These calculated values have been blurred a little, so none is exact

Q: What does approximate HSE06 give for the (In(Hf) + Ta(Hf)) complex in monoclinic hafnium oxide?
A: The double acceptor level (2-/-) above E_v is 5.05 eV.